Estimated by a model fitted to DFT

Task: estimate the ML-predicted r2SCAN+rVV10 result for Pca21 ZrO2(110) on Fm-3m HfO2(110).
Answer: work of separation 3.6 J/m²

Q: What does ML-predicted r2SCAN+rVV10 give for Fm-3m Rh2P(100) on P63/mmc PdTe(10-10)?
A: The work of separation is 2.6 J/m².

Task: estimate the ML-predicted r2SCAN+rVV10 result for NiB(010)/Pt(110).
Answer: work of separation 4.2 J/m²

Task: estimate the ML-predicted r2SCAN+rVV10 result for K(110) on WO2(100) (tugarinovite structure) (remark: this method has passed no lab check, and failed one on pairs that react).
Answer: work of separation 0.8 J/m²